However they are worded, all statements below give machine-learned estimates of the named method's results, not calculations or measurements. Some random noise has been added.

With ML-HSE, the pairing energy (neutral defects, positive means attraction) for the C–Hf complex (CGe–HfGe) in zinc-blende Si₀.₅Ge₀.₅ (alloy with ordered site occupancy) is 0.3 eV.
For a substitutional Re impurity at the Ge site adjacent to a substitutional As impurity at the Si site in zinc-blende Si₀.₅Ge₀.₅ (ordered arrangement of the alloy atoms), the complex binding energy for neutral defects (positive means attraction) at the ML-HSE level of theory is about 1.42 eV.
The predicted complex binding energy for neutral pair from neutral constituents (isolated defects minus complex) for Mg on Ge's site next to interstitial Fe in zinc-blende SiGe (F-43m, an ordered alloy), using ML-HSE, is 2.0 eV.
ML-HSE puts the association energy for neutral defects (energy released on pairing) for a pair made of a Hf interstitial and a Mn interstitial (Hf_i–Mn_i) in zinc-blende SiGe (an ordered alloy) at about 1.06 eV.
As for the In4V complex in diamond cubic Si after capturing an interstitial nitrogen atom, the trap binding energy (last interstitial only, all species neutral, positive if trapped) with ML-HSE comes out at 1.9 eV.
In this work, the cumulative binding energy for the vacancy-centred SnC3V cluster in diamond-cubic Ge (No. 227) (remark: all defects neutral) at the ML-HSE level is about 0.69 eV.
We consider Au$_{i}$-Cr$_{i}$ in α-Ge, for which the ML-HSE binding energy (neutral pair from neutral constituents, positive means attraction) is about 0.3 eV.
Within the ML-HSE approximation, the interstitial-to-cluster binding energy for the defect in diamond cubic Si (Fd-3m) made by adding an interstitial fluorine atom to a complex of one vacancy and four As on adjoining lattice sites (remark: all defects neutral) takes the value 0.7 eV.
Estimated incremental binding energy (separate cluster and interstitial minus the combined complex, all neutral) for an interstitial aluminum atom bound to the vacancy-dopant cluster S3V in diamond cubic Si (Fd-3m, no. 227) (ML-HSE): 2.5 eV.
We consider the Re_{Ge}-Re_{Ge} associate in zinc-blende Si₀.₅Ge₀.₅ (ordered alloy phase), for which the ML-HSE association energy for neutral pair from neutral constituents (positive means attraction) is 0.24 eV.
For a system consisting of interstitial fluorine attached to a monovacancy with four Ga substituted in its first shell in germanium, the ML-HSE neutral-interstitial binding energy is 2.8 eV.
